Values estimated by a neural network for real and hypothetical materials

ML-HSEsol gives Tl$_{2}$TeSeBr$_{3}$Cl$_{2}$ [P2$_{1}$/m] an ε$_{∞}$ of 5.47.
ML-r²SCAN+U and HSE06 gives GaFeO3 [Pnma] an ε$_{∞}$ of 4.87.
ML-HSE06 predicts that KSr$_{2}$OsO$_{5}$ [Immm] has an ε$_{∞}$ of 4.19.
ML-HSE06 predicts that Li$_{8}$HfTi$_{2}$WO$_{12}$ [P1] has an ε$_{∞}$ of 4.18.